Machine-learning estimates for known or invented materials (not first-principles results):

When a neutral nickel vacancy (VNi) in HfTh2NiSn3Pt2 [P1] (μ_Ni at the Ni-rich limit) is calculated with ML-r²SCAN+rVV10, the ΔE_f is 1.84 eV.
When a neutral scandium vacancy (VSc) in Sc4Sn3Ga [R-3m] (μ_Sc at the Sc-rich limit) is calculated with ML-r²SCAN, the ΔE_f is 1.45 eV.
When a neutral lanthanum vacancy (VLa) in La3Ni [Pnma] (μ_La at the La-rich limit) is calculated with ML-r²SCAN, the ΔE_f is 1.61 eV.
When a neutral oxygen vacancy (VO) in Ta12O11 [P4/mmm] (μ_O at the O-rich limit) is calculated with ML-r²SCAN, the ΔE_f is 4.51 eV.
When a neutral antimony vacancy (VSb) in ordered GaAs0.5Sb0.5 [R3m] (μ_Sb at the Sb-rich limit) is calculated with ML-r²SCAN+rVV10, the ΔE_f is 2.45 eV.
We ran ML-r²SCAN on a neutral sulfur vacancy (VS) in NaLiLa2Hf4S12 [C2/m] (μ_S at the S-rich limit) and found that its ΔE_f is 4.08 eV.
When a neutral Lu vacancy in Lu5Fe6Ge4C [P3] (Lu-rich) is calculated with ML-r²SCAN, the ΔE_f is 3.26 eV.
We ran ML-GGA-PBEsol on a neutral oxygen vacancy (VO) in LaCuFeO4(O2) [P1] (μ_O at the O-rich limit) and found that its ΔE_f is 0.33 eV.
When a neutral antimony vacancy (VSb) in Zr2TiSb3 [Immm] (μ_Sb at the Sb-rich limit) is calculated with ML-r²SCAN, the ΔE_f is 2.93 eV.
We ran ML-r²SCAN on a neutral oxygen vacancy (VO) in LaNiO3 [Pnma] (μ_O at the O-rich limit) and found that its ΔE_f is 2.20 eV.
When a neutral silicon vacancy (VSi) in ScFeSi [Pnma] (μ_Si at the Si-rich limit) is calculated with ML-r²SCAN, the ΔE_f is 3.41 eV.
We ran ML-r²SCAN on a neutral calcium vacancy (VCa) in Ca2AlNbO6 [Fm-3m] (μ_Ca at the Ca-rich limit) and found that its ΔE_f is 9.40 eV.